ML-DFT-r2SCAN gives LaMnNiAg3P2Pd in Cm a ρ × λ (best axis) of 25 ×10⁻¹⁶ Ω m².